compound	functional	remark	result
amorphous Si76Al17La7 oxide	ML-r²SCAN	a learned potential made the glass	estimated band gap including tail states 4.47 eV
a-Si–Sr–O–N (34.4 at.% Si, 3.4 at.% Sr, 42.3 at.% O and 19.9 at.% N)	ML-r²SCAN	a learned potential made the glass	estimated band gap including tail states 3.50 eV
a-GaSbSeS (atomic ratio Ga:Sb:Se:S = 7:11:14:68)	ML-r²SCAN+D3	a learned potential made the glass	estimated bandgap without tail states 1.46 eV
a-La₁₄.₆Si₁₃.₁Sc₉.₇O₆₂.₆	ML-r²SCAN	a learned potential made the glass	estimated band gap including tail states 4.40 eV
a-Si–Ti–Al–O–N (29 at.% Si, 6 at.% Ti, 2.6 at.% Al, 39.3 at.% O and 23.1 at.% N)	ML-HSE	a learned potential made the glass	estimated band gap including tail states 3.06 eV
a-GaGeTeSe (atomic ratio Ga:Ge:Te:Se = 24:27:8:41)	ML-r²SCAN+D3	a learned potential made the glass	estimated bandgap without tail states 1.56 eV
a-GeTeSe (atomic ratio Ge:Te:Se = 36:30:34)	ML-HSE	a learned potential made the glass	estimated bandgap without tail states 1.56 eV
a-SiAsSe (atomic ratio Si:As:Se = 15:13:72)	ML-r²SCAN+D3	a learned potential made the glass	estimated bandgap without tail states 1.89 eV
a-Si–Y–O–N (26.3 at.% Si, 10.7 at.% Y, 51.7 at.% O and 11.3 at.% N)	ML-HSE	a learned potential made the glass	estimated band gap including tail states 4.82 eV
amorphous La62Si38 oxynitride with 8% N	ML-HSE	a learned potential made the glass	estimated band gap including tail states 4.79 eV
a-Al₁₈.₆Mg₁₇.₃Si₆.₃O₅₇.₈	ML-HSE	a learned potential made the glass	estimated band gap including tail states 4.99 eV
amorphous Si74Sr26 oxynitride with 12% N	ML-r²SCAN	a learned potential made the glass	estimated band gap including tail states 3.68 eV
a-GeSiSeS (atomic ratio Ge:Si:Se:S = 7:10:59:24)	ML-HSE	a learned potential made the glass	estimated bandgap without tail states 2.60 eV
a-Si–Sc–Ti–O–N (22.9 at.% Si, 10.5 at.% Sc, 5.4 at.% Ti, 39.2 at.% O and 22 at.% N)	ML-r²SCAN	a learned potential made the glass	estimated band gap including tail states 2.21 eV
amorphous As19Ge25Te56	ML-HSE	a learned potential made the glass	estimated bandgap without tail states 1.31 eV
a-GeSiTe (atomic ratio Ge:Si:Te = 10:38:52)	ML-r²SCAN+D3	a learned potential made the glass	estimated bandgap without tail states 1.27 eV
a-Y–Si–Al–O–N (20.6 at.% Y, 16.1 at.% Si, 3.6 at.% Al, 41.8 at.% O and 17.9 at.% N)	ML-HSE	a learned potential made the glass	estimated band gap including tail states 4.29 eV
a-GeSe (atomic ratio Ge:Se = 22:78)	ML-r²SCAN+D3	a learned potential made the glass	estimated bandgap without tail states 1.77 eV
a-GaGeAsSe (atomic ratio Ga:Ge:As:Se = 6:12:20:62)	ML-r²SCAN+D3	a learned potential made the glass	estimated bandgap without tail states 1.71 eV
a-Y₁₅.₁Si₁₃.₁Mg₁₁.₅O₆₀.₃	ML-r²SCAN	a learned potential made the glass	estimated band gap including tail states 4.39 eV
amorphous Si94Mg6 oxynitride with 21% N	ML-r²SCAN	a learned potential made the glass	estimated band gap including tail states 3.89 eV
a-GaSbSe (atomic ratio Ga:Sb:Se = 15:9:76)	ML-r²SCAN+D3	a learned potential made the glass	estimated bandgap without tail states 1.19 eV
amorphous Si78Ga22 oxide	ML-HSE	a learned potential made the glass	estimated band gap including tail states 5.49 eV
a-Si₂₇Ti₆.₃O₆₆.₇	ML-HSE	a learned potential made the glass	estimated band gap including tail states 5.16 eV